Machine-learning estimates, not calculations

zircon-type HfSiO4, (H_i + Mn_Hf) complex by ML-HSE06 -> binding energy (positive if they attract) (Fermi level at the valence band's top) -0.85 eV
θ-Al2O3, (Mn_i + Hf_Al) complex by surrogate HSE06 -> binding energy (positive if they attract) (between neutral defects) 0.98 eV
4H-SiC [P63mc], (Bi_C + Al_C) complex by ML-predicted HSE06 -> binding energy (positive if they attract) (Al_C(-1) + Bi_C(-1) → Al_C–Bi_C(-2)) 0.03 eV
InGaZnO4 [P2/m], O on In's site next to Sn on Zn's site, an ordered alloy by ML-HSE06 -> binding energy (positive if they attract) (between neutral defects) 1.89 eV
wurtzite GaN [P63mc], (N_i + Li_Ga) complex by surrogate HSE06 -> binding energy (positive if they attract) (Li_Ga(-1) + N_i(+1) → Li_Ga–N_i(0)) 2.67 eV
zinc-blende ZnSe [F-43m], Ca on Zn's site next to interstitial Mn by ML-estimated HSE06 -> binding energy (positive if they attract) (Ca_Zn(0) + Mn_i(+2) → Ca_Zn–Mn_i(+2)) 0.23 eV
ordered Hf0.5Zr0.5O2 [Pc], (K_i + F_i) complex, alloy in an ordered configuration by estimated HSE06 -> binding energy (positive if they attract) (F_i(0) + K_i(+1) → F_i–K_i(+1)) 0.32 eV
zinc-blende Si0.5Ge0.5 [F-43m], (Sn_Ge + Sc_Si) complex, alloy in an ordered configuration by ML-estimated HSE06 -> binding energy (positive if they attract) (Fermi level at mid-gap) 0.02 eV
α-quartz GeO2 [P3121], (Sr_Ge + Ag_Ge) complex by surrogate HSE06 -> binding energy (positive if they attract) (Ag_Ge(-2) + Sr_Ge(-2) → Ag_Ge–Sr_Ge(-4)) -1.17 eV
low quartz (SiO2), (Te_O + Ge_Si) complex by ML-estimated HSE06 -> binding energy (positive if they attract) (Ge_Si(0) + Te_O(+1) → Ge_Si–Te_O(+1)) 0.74 eV
ferroelectric orthorhombic HfO2, (W_Hf + Mg_Hf) complex by ML-predicted HSE06 -> binding energy (positive if they attract) (Mg_Hf(0) + W_Hf(+2) → Mg_Hf–W_Hf(+2)) 0.52 eV
cubic Y2O3 [Ia-3], (F_O + As_O) complex by ML-predicted HSE06 -> binding energy (positive if they attract) (As_O(+2) + F_O(+1) → As_O–F_O(+3)) -0.16 eV
cubic Sc2O3 [Ia-3], interstitial F next to interstitial Fe by ML-predicted HSE06 -> binding energy (positive if they attract) (Fermi level at the conduction band's bottom) 0.17 eV
zinc-blende BN, (Sr_B + F_N) complex by surrogate HSE06 -> binding energy (positive if they attract) (F_N(+2) + Sr_B(0) → F_N–Sr_B(+2)) 2.43 eV
hexagonal La2O3, (Co_i + W_La) complex by ML-predicted HSE06 -> binding energy (positive if they attract) (Fermi level at mid-gap) 0.35 eV
wurtzite AlN, (Ca_Al + As_Al) complex by ML-HSE06 -> binding energy (positive if they attract) (As_Al(+2) + Ca_Al(-1) → As_Al–Ca_Al(+1)) 1.3 eV
diamond cubic Si [Fd-3m], Ag on Si's site next to interstitial Li by surrogate HSE06 -> binding energy (positive if they attract) (Fermi level at the valence band's top) 0.26 eV
beta-Ga2O3 [C2/m], (Na_i + Na_i) complex by ML-HSE06 -> binding energy (positive if they attract) (Na_i(+1) + Na_i(+1) → Na_i–Na_i(+2)) -0.21 eV
wurtzite ZnO [P63mc], Cd on Zn's site next to Cu on Zn's site by ML-estimated HSE06 -> binding energy (positive if they attract) (between neutral defects) 0.12 eV
monoclinic ZrO2 [P21/c], Cl on O's site next to interstitial Fe by ML-estimated HSE06 -> binding energy (positive if they attract) (Fermi level at mid-gap) -0.06 eV
ZrSiO4 [I41/amd], (P_Si + Li_Zr) complex by surrogate HSE06 -> binding energy (positive if they attract) (Fermi level at the valence band's top) -0.15 eV
zinc-blende GaAs [F-43m], C on As's site next to Hf on Ga's site by ML-HSE06 -> binding energy (positive if they attract) (between neutral defects) 1.85 eV
molybdenite (MoS2) [P63/mmc], (N_i + Ag_Mo) complex by estimated HSE06 -> binding energy (positive if they attract) (Ag_Mo(-2) + N_i(0) → Ag_Mo–N_i(-2)) 1.11 eV
zinc-blende InP [F-43m], (Cr_i + W_In) complex by ML-HSE06 -> binding energy (positive if they attract) (W_In(0) + Cr_i(0) → W_In–Cr_i(0)) 0.79 eV
rhombohedral perovskite LaAlO3, (Zn_La + C_La) complex by ML-estimated HSE06 -> binding energy (positive if they attract) (C_La(-1) + Zn_La(-1) → C_La–Zn_La(-2)) 0.65 eV
c-In2O3, (Sn_In + S_O) complex by surrogate HSE06 -> binding energy (positive if they attract) (S_O(+6) + Sn_In(+1) → S_O–Sn_In(+7)) -1.85 eV